| Crystal | Symmetry | Case | Functional | Result |
|---|---|---|---|---|
| Zr | #194 | isolated Mo solute atom | ML-r2SCAN | dissolution energy from the elemental solute 1.24 eV |
| ordered Cs0.5Li0.5CeS2 | #63 | - | ML-HSE06 | predicted bandgap energy 2.39 eV |